# Surrogate-model predictions (not simulated directly)

Formula  Symmetry  Method  Remark  Highest-frequency Γ mode without LO–TO splitting [1/cm]
NiTeO4  P2/c, No. 13  ML-HSEsol  without LO-TO splitting  794